Machine-learning estimates, not calculations

According to ML-r²SCAN+rVV10, F-43m SiC(111)A covered by P6₃mc AlN(0001)B has an interfacial work of separation of 7.13 J/m^2. According to ML-r²SCAN+rVV10, Pm-3n Nb₃Ge(100) covered by I4₁md NbAs(103) has an interfacial work of separation of 2.89 J/m^2. At the ML-r²SCAN+rVV10 level, I4/mcm Ir₃Si(110) covered by P4/mmm MnPd(110) shows an interfacial work of separation of 4.7 J/m^2. At the ML-r²SCAN+rVV10 level, Fm-3m LaMg₃(110) covered by Pm-3m SrMg(110) shows an interfacial work of separation of 1.29 J/m^2. According to ML-r²SCAN+rVV10, Fm-3m La(100) covered by Pm-3m FeRh(100) has an interfacial work of separation of 3.17 J/m^2. According to ML-r²SCAN+rVV10, Li(110)/Li₂SiO₃(100) (lithium metasilicate structure) (remark: this method failed a lab check: a work of adhesion's change between two substrates) has an interfacial work of separation of 0.69 J/m^2. According to ML-r²SCAN+rVV10, R-3 CaSnF₆(01-12) covered by Fm-3m ZrB₁₂(111) (remark: this method failed a lab check: work of separation) has an interfacial work of separation of 0.63 J/m^2. At the ML-r²SCAN+rVV10 level, I4₁/amd Sn(100) covered by I4/mmm SrGa₄(103) shows an interfacial work of separation of 1.09 J/m^2. At the ML-r²SCAN+rVV10 level, Pm-3m VIr₃(111) covered by P4/mmm CoPt(001) shows an interfacial work of separation of 4.99 J/m^2. According to ML-r²SCAN+rVV10, P4/nmm LaSF(001) covered by I4/mmm MoSi₂(101) (remark: this method failed a lab check: work of separation) has an interfacial work of separation of 0.94 J/m^2. According to ML-r²SCAN+rVV10, Fm-3m Ir₂P(110) covered by Fm-3m Rh(111) has an interfacial work of separation of 4.26 J/m^2. According to ML-r²SCAN+rVV10, P4/mmm TiAlN₂(001) [rock salt (100)] covered by Pm-3m HfRu(110) has an interfacial work of separation of 2.62 J/m^2. According to ML-r²SCAN+rVV10, I-42m Cu₂CdGeTe₄(001) covered by Fm-3m PtIn₂(110) (remark: this method failed a lab check: work of separation) has an interfacial work of separation of 0.97 J/m^2. According to ML-r²SCAN+rVV10, I4/mcm Ta₂Si(211) covered by Cmcm LaRh(010) has an interfacial work of separation of 2.54 J/m^2. According to ML-r²SCAN+rVV10, P-3m1 MgBe₂N₂(0001) covered by Pnma CoB(001) (remark: this method failed a lab check: work of separation) has an interfacial work of separation of 2.49 J/m^2. According to ML-r²SCAN+rVV10, Cmcm CaAg(010) on P-3m1 SrMg2Sb2(10-11) (remark: this method failed a lab check: work of separation) has an interfacial work of separation of 0.92 J/m^2. According to ML-r²SCAN+rVV10, R-3m Sr₂NBr(0001) covered by Cmcm YGe₃(010) (remark: this method failed a lab check: work of separation) has an interfacial work of separation of 0.69 J/m^2. According to ML-r²SCAN+rVV10, P6/mmm HfB₂(10-11) covered by P4/mbm Ta₃B₂(110) has an interfacial work of separation of 5.07 J/m^2. At the ML-r²SCAN+rVV10 level, Fm-3m RbH(110) covered by Pm-3n Nb₃Ge(110) (remark: this method failed a lab check: work of separation) shows an interfacial work of separation of 1.03 J/m^2. At the ML-r²SCAN+rVV10 level, P6₃/mmc Be(0001) covered by Pmmn TaNi₃(001) shows an interfacial work of separation of 4.29 J/m^2. At the ML-r²SCAN+rVV10 level, Pm-3n V₃Ge(100) covered by Pm-3m LaPb₃(100) shows an interfacial work of separation of 2.6 J/m^2. At the ML-r²SCAN+rVV10 level, P-4m2 InGaAs₂(112) [zincblende (110)] covered by Fdd2 Au₂O₃(110) shows an interfacial work of separation of 2.69 J/m^2. According to ML-r²SCAN+rVV10, I-42d AgAlSe₂(101) covered by Pbcn W₂C(010) (remark: this method failed a lab check: work of separation) has an interfacial work of separation of 2.32 J/m^2. At the ML-r²SCAN+rVV10 level, C2/m TaSb₂(20-1) covered by R-3m HgIn(01-12) shows an interfacial work of separation of 1.15 J/m^2.